Estimates, from a fitted model

Columns: ML-estimated compression modulus [GPa]; ML-estimated thermal conductivity [W/(m K)]; ML-estimated highest Raman-active frequency [THz]
K₁₂Mn₃IrBr₂₁: 15.0 0.61 6.6
Ca₀.₉₇Pt₀.₅₂Sn₀.₃Si₁.₂S₅: 38.5 1.20 17
Rb₂Tm: 5.5 14.8 3.6
Y₃Zr₆N₁₁: 184 3.61 21
EuPd3S3.4O0.6: 112 1.79 15
NaAlH12Se2O14: 28.7 1.30 82
Ti5ZrCo3: 133 8.6 8.8
Mn₃Mo₃N: 226 5.7 17
SI6: 8.9 0.78 11
NdSe₂ (space group Fm3̄m): 75 4.36 5.9
LiS₂ (space group Pa3̄): 37.5 3.11 16
Cs₆TeSe₂: 12.3 0.63 3.2
AuNi₃ (space group Pm3̄m): 180 78 7.8
Hf₅O₄: 210 8.2 16
Rb0.3Cs0.7O2: 18.2 0.86 35
SO: 9.1 4.33 28